Approximate values from a learned model for known or invented materials.

Formula; Space group; Method; Result
La6AuPd; I4/mmm; ML-r²SCAN; worst-axis resistivity scaling figure of merit ρ0 × λ 29 ×10⁻¹⁶ Ω m²
GaNb8; #12; ML-r²SCAN; elastic stiffness constant C12 150 GPa
Sc2In3Bi3S12; P-1; ML-r²SCAN; maximum phonon frequency 360 cm⁻¹
YbLiO2; R-3m; ML-r2SCAN and HSE06; ionic permittivity 16
ScAs3S6; #31; ML-r2SCAN+rVV10 shifted to the HSE06 gap; photovoltaic efficiency limit of a 0.5 μm film from direct optical transitions 24 %
YSr2Al; #166; ML-r²SCAN; Im(ε) at 633 nm 11
La4Ni3Ir; Pmm2; ML-r²SCAN; N(EF) 0.7 per eV per atom
FeAs2SnO6; P1; ML-r2SCAN+U shifted to the HSE06 gap; refractive index n (λ → ∞) 2.0